Surrogate-model predictions

| crystal | theory | remark | work of separation W_sep [J m-2] |
|---|---|---|---|
| Ag2SiS3(10-1)/Sr2NBr(0001) junction | estimated r2SCAN+rVV10 | - | 0.33 |
| RuO2(101)/rhombohedral GeTe(11-20) junction | estimated r2SCAN+rVV10 | this method failed a lab check: work of separation | 0.98 |